Estimates, from a fitted model

For each compound: ML-estimated bulk modulus [GPa]; ML-estimated formation enthalpy [eV/at.]; ML-estimated average volume per atom [Å³]
VAu3 154, -0.02, 16.2
Ba2Mn3O8 113, -2.44, 13.3
I7O12Pb 35.8, -0.50, 18.0
NaN 31.9, -0.09, 14.6
TaC0.9642N0.0298 348, -0.74, 10.9
Al2(FeGe)3 130, -0.22, 13.8
Ge2H6Ru 25.8, 0.03, 11.0
C2/c SbAuO4 66, -0.89, 13.5
Zn3Sn2Pd3S10 55, -0.63, 20
Nb3Ga0.36In0.54S6 86, -1.14, 19.9
Sn3.6Si0.4P2.65 49.2, -0.14, 24
I-4 Nd2CdS4 71, -1.89, 24
AsNO 39.4, -0.47, 14.9
NdFeAsO0.5F0.5 91, -1.99, 17.2
P63cm Bi2Pt5 176, -0.17, 18.0
La1.76Ba0.24CoO4 127, -3.00, 13.9
Nd4V5Ge4S22 60, -1.25, 21
BaO5SiTi 106, -3.32, 13.2
LiPrO2 109, -3.10, 12.9
GdNi4N3O10 98, -1.21, 10.8
I4/mmm Cu8Si 141, -0.05, 11.8
Pd3Se4 61, -0.31, 20
EuBr2O4 34.6, -1.24, 17.5
Bi1.8Sb0.2Te1.75Se1.19 41.4, -0.21, 32
Mn1.13Sb0.98O0.02 35.4, -0.23, 21
P-3m1 Tl3Sb2Cl9 17.7, -1.03, 30
Mg0.3Fe2.7O4 183, -1.82, 10.5
BaMg4Nb4O15 134, -3.05, 11.9
KOsO3 138, -1.47, 12.7
Al2Ir2Pd5Rh2 214, -0.43, 14.1
FeBrO3 42.9, -0.68, 14.4
SmErO3 153, -3.86, 14.2